Estimates for ideal, clean interfaces

Calculations on a cubic NaF (100)/rhombohedral Ca2AsI (0001) stack with ML-predicted r²SCAN+rVV10 yield an ideal work of separation of 0.14 J m-2.